Surrogate-model predictions

m-HfO₂, defect pair of substitutional fluorine on the oxygen site and substitutional lanthanum on the hafnium site by ML-estimated HSE (remark: shallow levels aren't counted) => (0/−2) thermodynamic transition level above the valence band edge 5.6 eV